Surrogate-model predictions

ML-predicted r2SCAN+rVV10 run on Pnma IrGe(011) on Pm-3m Ti3AlC(100) finished: work of separation = 3.42 J/m²
ML-predicted r2SCAN+rVV10 run on cubic Bi2Ru2O7(100) on an orthorhombic BaPd(010) substrate finished: work of separation = 2.25 J/m²
ML-predicted r2SCAN+rVV10 run on Ta(110)/α-silicon nitride-type Si3N4(10−10) (remark: this method failed its lab check) finished: work of separation = 3.42 J/m²
ML-predicted r2SCAN+rVV10 run on tetragonal Zr3Ge(100) on a TaN(10-10) (P-62m) substrate finished: work of separation = 4.69 J/m²
ML-predicted r2SCAN+rVV10 run on cubic PdSb2(100) on a cubic FeRh(100) substrate finished: work of separation = 2.73 J/m²
ML-predicted r2SCAN+rVV10 run on tetragonal In(101) on a hexagonal GaN(0001)A substrate (remark: this method failed a lab check: work of separation) finished: work of separation = 2.37 J/m²
ML-predicted r2SCAN+rVV10 run on cubic K2S(111) on a hexagonal MgTe(10-10) substrate finished: work of separation = 0.48 J/m²
ML-predicted r2SCAN+rVV10 run on tetragonal MnIr(101) on a cubic ZrRh3(100) substrate finished: work of separation = 4.66 J/m²
ML-predicted r2SCAN+rVV10 run on Na(110)/PdSi(111) (remark: this method has passed no lab check, and failed one on pairs that react) finished: work of separation = 1.44 J/m²
ML-predicted r2SCAN+rVV10 run on Sn(100)/Zr-terminated ZrB2(0001) (remark: this method has passed no lab check, and failed one on pairs that react) finished: work of separation = 3.28 J/m²
ML-predicted r2SCAN+rVV10 run on I41/amd Sn(110) on I4/mcm Cr5B3(101) finished: work of separation = 2.91 J/m²
ML-predicted r2SCAN+rVV10 run on hexagonal CoSn(10-10) on an orthorhombic NiGe(001) substrate finished: work of separation = 2.95 J/m²
ML-predicted r2SCAN+rVV10 run on P-6m2 MoP(10-10) on R-3m KPrS2(0001) (remark: this method failed a lab check: work of separation) finished: work of separation = 0.42 J/m²
ML-predicted r2SCAN+rVV10 run on rhombohedral CrBr3(0001) on a SiC(111)B (F-43m) substrate finished: work of separation = 0.72 J/m²
ML-predicted r2SCAN+rVV10 run on Im-3m Li(100) on P63/mmc Zr(10-11) finished: work of separation = 1.71 J/m²
ML-predicted r2SCAN+rVV10 run on trigonal Sc2C(01-11) on a hexagonal ZrNi3(0001) substrate finished: work of separation = 2.94 J/m²
ML-predicted r2SCAN+rVV10 run on tetragonal Ta2B(101) on a cubic LiZn(111) substrate finished: work of separation = 2.87 J/m²
ML-predicted r2SCAN+rVV10 run on hexagonal SrAgP(0001) on a rhombohedral CdCl2(0001) substrate finished: work of separation = 0.57 J/m²
ML-predicted r2SCAN+rVV10 run on hexagonal LaCu2(10-11) on a tetragonal FePt(001) substrate finished: work of separation = 3.56 J/m²
ML-predicted r2SCAN+rVV10 run on orthorhombic TiB(101) on an orthorhombic NiB(111) substrate finished: work of separation = 4.47 J/m²
ML-predicted r2SCAN+rVV10 run on cubic Nb3Al2C(110) on a cubic CdS(110) substrate (remark: this method failed a lab check: work of separation) finished: work of separation = 1.98 J/m²
ML-predicted r2SCAN+rVV10 run on tetragonal BaSrTi2O6(100) [perovskite (110)] on an orthorhombic BaSiN2(010) substrate finished: work of separation = 0.8 J/m²
ML-predicted r2SCAN+rVV10 run on tetragonal SrHCl(001) on a tetragonal HgCdTe2(001) [zincblende (100)] substrate finished: work of separation = 0.19 J/m²
ML-predicted r2SCAN+rVV10 run on cubic AuZn(100) on a cubic Ge(100) substrate (remark: this method failed a lab check: work of separation) finished: work of separation = 1.98 J/m²